Machine-learning estimates, not calculations

1. monoclinic HfO2, complex of a Mn_Hf substitution and a Li_i interstitial: ML-estimated HSE06 (remark: shallow levels aren't counted) 0/-1 level, VBM-referenced 2.49 eV